At the ML-r²SCAN+U level, BiSi2O4 (space group P1) shows a Young's modulus of 61 GPa.